Estimates, from a fitted model

Columns: ML-estimated Debye temperature [kelvin]; ML-estimated thermal conductivity [W/mK]; ML-estimated bulk modulus [gigapascals]
AlCuLaN: 390 17.7 109
Er₄CuGa₁₂: 319 24.0 83
TiSbSe: 330 2.51 86
Rh$_3$Cr$_2$Se$_2$: 282 2.17 127
Yb$_3$H$_2$Si: 242 2.18 51
Ca$_{0.38}$Sr$_{0.62}$Pd$_3$P: 227 15.0 112
MnYB$_4$: 841 16.0 201
EuPd2Si1.69Ge0.31: 261 17.7 111
AlFe$_{1.4}$Mo$_{0.6}$B$_2$: 675 14.7 194
TeRh$_6$: 353 31.9 216
ZnN (Pnma): 454 7.5 135
Au$_{0.8}$Cu$_{0.2}$I$_3$: 110 0.51 13.8
SnSrS$_2$: 240 1.36 43.6
O$_{0.8}$Co$_{0.94}$Zn$_{0.06}$Sb: 376 3.81 125
Cs$_{0.75}$Rb$_{1.25}$In$_3$: 140 0.71 19.1
Ga$_2$TlLi: 172 46.2 44.9
Sn$_{0.5}$Pb$_{0.5}$O$_2$: 401 23.5 172
Rh$_2$YB$_2$C: 388 23.9 210
Pb$_2$Cr$_5$Se$_6$: 199 1.54 56
Pt6Cr6Se: 311 5.0 204
Mg$_2$Hf$_4$O: 275 16.4 115
In$_9$Pr$_{26}$C$_8$: 242 1.90 64
Ga$_{11}$La$_3$: 303 24.0 74
Y0.5La0.5Sn3 (Pm-3m): 199 20.8 54
Ba2Al2In: 212 7.4 32.1
Gd6CoBi2: 176 2.62 49.5
Ni$_2$RbTe$_2$: 154 5.4 31.4
Lu10Ni2.8Ga1.2: 194 2.84 63
TaSe$_{1.72}$Te$_{0.28}$: 184 3.82 48.9
Ru$_2$Hf: 311 10.6 243
Pd$_5$Si$_3$: 304 20.5 172
iron trihydride: 734 17.3 107